P21/c La2SiO5(010) on Fm-3m TbN(100) / ML-r2SCAN+rVV10 with HSE06 band edges (remark: 4f levels left out) / hole barrier from La2SiO5 into TbN -3.2 eV